Output of a DFT surrogate for real and hypothetical materials (not calculations)

Compound; Space group; Case; Method; Remark; Result
hexagonal La3Mn2N6; #173; -; ML-r2SCAN; -; electron-phonon resistivity at 300 K 195 uOhm cm
hexagonal Nb3CdC2; #194; -; ML-r2SCAN; -; modulus of rigidity (G) 109 GPa
non-crystalline Ge56S28Te16; -; -; ML-r2SCAN+rVV10; a learned potential made the glass; energy of formation -0.04 eV atom⁻¹
cubic HfAu2Zn; #225; -; ML-r2SCAN; -; B_0 154 GPa
non-crystalline Zr0.44Y0.33B0.23O1.72; -; -; ML-r2SCAN+rVV10; a learned potential made the glass; density ρ 4.87 g/cm3
Sr2InVO6; Fm-3m; O vacancy; ML-HSE06; further charges may be stable; E(0/-) - E_VBM 2.82 eV
non-crystalline Si0.86Sc0.14OxNy (N/(N+O) = 0.16); -; -; ML-r2SCAN; a learned potential made the glass; ΔE_f -2.65 eV atom⁻¹
orthorhombic TiGeO4; #65; Al_Ti; ML-r2SCAN with HSE06 band edges; further charges may be stable; E(0/-) - E_VBM 0.47 eV
monoclinic La2Cu3Sb; #12; -; ML-r2SCAN+rVV10, quasi-harmonic to first order; -; r2SCAN-calculated average linear thermal expansivity at T = 300 K 13.2 10⁻⁶/K
hexagonal MgMo2N4; #194; neutral V_N, N-rich; ML-r2SCAN; -; energy of formation -0.14 eV
hexagonal Re7MnB16; #187; (20-21)-oriented surface; ML-r2SCAN; -; E_vac − E_F 4.85 eV
a-GeO1.71N0.19/4H-SiC interface; -; -; ML-r2SCAN with hybrid band edges; "a learned potential made the glass; this method failed a lab check"; conduction band offset (insulator relative to the semiconductor) -0.15 eV